1. amorphous B76Ti24 oxide: ML-r2SCAN+rVV10 (remark: a learned potential made the glass) mean bond length 1.556 Å
2. NaNbS₄Sn₂ in Ama2: ML-r2SCAN strongest infrared line wavenumber 246 cm^-1
3. DyKS₄Si in P2₁2₁2₁: ML-r2SCAN+rVV10 and r2SCAN maximum shear piezoelectric coefficient d 3.25 pC/N
4. AgF₄FrMg in Imma: ML-r2SCAN hole mass parallel to the c-axis 9.5 m₀